Rough figures, taken from calculations and perturbed at random

Calculations on the complex formed by fluorine in an interstitial position and a carbon-on-oxygen substitution in quartz (silica) in P3221, no. 154 with approximate HSE06 (remark: C_O–F_i(-3) can rearrange into a lower defect; C_O–F_i(-3) may not be converged; C_O–F_i can rearrange into a lower defect) yield a transition level above valence band (-1/-3) of 5.83 eV.